These calculated values have been blurred a little, so none is exact

## monoclinic HfO2 (P21/c), In at a site normally held by Hf paired with the Li_i defect at nearest-neighbour distance
approximate HSE06 results
remark: some electrons of In_Hf–Li_i(-2) may be the host's own; some electrons of Li_i(-1) may be the host's own
association energy for In_Hf(-1) + Li_i(-1) → In_Hf–Li_i(-2): 0.44 eV